Estimates for ideal, clean interfaces

{"formula": "Fm-3m Pd(111) on Fm-3m CaF2(110)", "xc": "estimated r2SCAN+rVV10", "remark": "this method failed a lab check: work of separation", "work per unit area to separate the interface into two free surfaces [J m-2]": 0.6}
{"formula": "TaRuSb (100)/MgSiAs2 (001) interface", "xc": "estimated r2SCAN+rVV10", "work per unit area to separate the interface into two free surfaces [J m-2]": 2.3}
{"formula": "O-terminated PtCoO2 (0001) covered by Mg (0001)", "xc": "estimated r2SCAN+rVV10", "remark": "this method has passed no lab check, and failed one on pairs that react", "reversible work per unit area to separate the interface into two free surfaces [J m-2]": 4.5}
{"formula": "TaB2 (0001)/TaNi3 (001) interface", "xc": "estimated r2SCAN+rVV10", "work per unit area to separate the interface into two free surfaces [J m-2]": 5.3}
{"formula": "Fm-3m Th(110) on Cmcm TiSi2(021)", "xc": "estimated r2SCAN+rVV10", "work per unit area to separate the interface into two free surfaces [J m-2]": 2.9}
{"formula": "ScRh3 (110)/WN (10-12) interface", "xc": "estimated r2SCAN+rVV10", "work per unit area to separate the interface into two free surfaces [J m-2]": 4.9}
{"formula": "PtAl (111)/SmRh (100) interface", "xc": "estimated r2SCAN+rVV10", "work per unit area to separate the interface into two free surfaces [J m-2]": 4}
{"formula": "BaAg2 (011)/SrAg5 (0001) interface", "xc": "estimated r2SCAN+rVV10", "work per unit area to separate the interface into two free surfaces [J m-2]": 1.4}
{"formula": "TiH2 (112)/Ti2AlC (0001) interface", "xc": "estimated r2SCAN+rVV10", "work per unit area to separate the interface into two free surfaces [J m-2]": 3.1}
{"formula": "P21/c Ba2Bi2O5(100) on R-3m CaUO4(01-12)", "xc": "estimated r2SCAN+rVV10", "work per unit area to separate the interface into two free surfaces [J m-2]": 0.7}
{"formula": "NaF (001) covered by Os (0001)", "xc": "estimated r2SCAN+rVV10", "remark": "this method failed a lab check: a work of adhesion's change between two substrates", "reversible work per unit area to separate the interface into two free surfaces [J m-2]": 0.5}
{"formula": "Fe (100)/PdTe (10-10) interface", "xc": "estimated r2SCAN+rVV10", "work per unit area to separate the interface into two free surfaces [J m-2]": 2.1}